compound; theory; energy per unit area to separate the interface into unrelaxed slabs [J/m2]
single-layer MoTe2/VTe2 interface; ML-r²SCAN+rVV10; 0.3
single-layer SnO/1T-TaS2 interface; ML-r²SCAN+rVV10; 0.2
single-layer MoSe2/Td-WTe2 interface; ML-r²SCAN+rVV10; 0.3
single-layer GaS/ZrSiTe interface; ML-r²SCAN+rVV10; 0.2
monolayer MoSe2 on Ag(110); ML-r²SCAN+rVV10; 0.8
monolayer phosphorene on CoSi2(111); ML-r²SCAN+rVV10; 1.3
single-layer BiOCl/Al(100) interface; ML-r²SCAN+rVV10; 0.2
single-layer antimonene/Pb(100) interface; ML-r²SCAN+rVV10; 0.4
single-layer SnSe/Re(10-10) interface; ML-r²SCAN+rVV10; 3.3
single-layer ZrS2/NbC(100) interface; ML-r²SCAN+rVV10; 1.1
monolayer MoS2 on NbC(100); ML-r²SCAN+rVV10; 0.7
single-layer BiOBr/NbSe2 interface; ML-r²SCAN+rVV10; 0.2
single-layer MoTe2/PtTe2 interface; ML-r²SCAN+rVV10; 0.3
single-layer ZrNCl/NiTe2 interface; ML-r²SCAN+rVV10; 0.2
monolayer WSe2 on Ni(111); ML-r²SCAN+rVV10; 1.1
monolayer GaTe on Pb(111); ML-r²SCAN+rVV10; 0.3
single-layer Bi2Se3/ZrSiSe interface; ML-r²SCAN+rVV10; 0.3
single-layer PtS2/VSe2 interface; ML-r²SCAN+rVV10; 0.3
single-layer arsenene/Ru(10-11) interface; ML-r²SCAN+rVV10; 2.9
single-layer WSSe (Se side down)/Tl(10-10) interface; ML-r²SCAN+rVV10; 0.4
monolayer TiS3 on Hf(0001); ML-r²SCAN+rVV10; 6.5
monolayer ZrS3 on Co(10-10); ML-r²SCAN+rVV10; 3.3
single-layer SnS/TiS2 interface; ML-r²SCAN+rVV10; 0.4
single-layer SnO/TiC(100) interface; ML-r²SCAN+rVV10; 0.8